crystalline NiN on amorphous ZrO2 with 7 O/nm² between them was studied in ML-r2SCAN (remark: a learned potential made the glass; this method failed a lab check), where its effective work function equals 5.26 eV. Within ML-HSE06, Al vacancy in MgFeAlTe4 (space group P3m1) (remark: further charges may be stable) is found to have a transition level above valence band (0/-1) of 0.25 eV. Within ML-r²SCAN+rVV10, the SnNBr bilayer (remark: this method failed a lab check) is found to have a work of separation of 0.226 J/m². the Ca₂CdO₄ (100) surface (space group I4/mmm, No. 139) was studied in ML-r2SCAN, where its surface energy equals 0.59 J/m².